These calculated values have been blurred a little, so none is exact.

For a system consisting of silicon hopping between interstitial positions in ordered crystalline GaInO4Zn (P2/m, net charge +4) (remark: In r2SCAN a form with the displaced host atom further from the guest, or the host further rearranged, lies up to 0.4 eV below the lowest compact form), the approximate r2SCAN upper bound on the migration barrier in the (0 0 1) plane is 2.8 eV.
With approximate r2SCAN, the upper bound on the migration barrier in the (1 -1 0) plane for La migration by the vacancy mechanism in GeO2 (P42/mnm, rutile, on Ge's site, paired with a vacancy of Ge, charge -5) is about 2.89 eV.
If approximate r2SCAN is used for vacancy-assisted diffusion of substitutional sulfur on oxygen sites in OZn (doubly positive), the resulting upper limit of the migration energy for three-dimensional diffusion is 2.0 eV.
Question: For vanadium hopping between interstitial positions in zircon-type HfO4Si (I4_1/amd, doubly positive, unpaired electrons: 3), what is the upper limit of the migration energy for three-dimensional diffusion in approximate r2SCAN? Answer: 2.9 eV.
Turning to Mn migration by the interstitial mechanism in ZrSiO4 (I41/amd, zircon-type, charge 0, unpaired electrons: 3), the approximate r2SCAN upper limit of the migration energy for three-dimensional diffusion amounts to about 3.45 eV.
In the case of Br migration by the interstitial mechanism in YOF (R-3m, rhombohedral, charge -1) (remark: In r2SCAN a form with the displaced host atom further from the guest, or the host further rearranged, lies up to 0.3 eV below the lowest compact form), the upper limit of the migration energy for three-dimensional diffusion from approximate r2SCAN is 2.99 eV.
With exchange and correlation described by approximate r2SCAN, the upper limit of the migration energy for three-dimensional diffusion for molybdenum hopping between interstitial positions in zircon-type O4SiZr (I4_1/amd, net charge +6) is about 3.4 eV.
Entry for palladium hopping between interstitial positions in θ-Al2O3 (C2/m, doubly positive): approximate r2SCAN upper limit of the migration energy for three-dimensional diffusion = about 2.34 eV.
We consider C migration by the interstitial mechanism in HfZrO4 (Pc, ordered ferroelectric, charge +4), for which the approximate r2SCAN upper limit of the migration energy for three-dimensional diffusion is about 2.76 eV.
[approximate r2SCAN] The upper limit of the migration energy for three-dimensional diffusion for nitrogen hopping between interstitial positions in ordered zinc-blende In0.5Ga0.5As (P-4m2, net charge 0, unpaired electrons: 1) (remark: In r2SCAN, at the highest saddle, a mostly filled level lies 0.45 eV above the host's conduction edge, so with that method's gap the defect may not hold this charge there) is 1.50 eV.
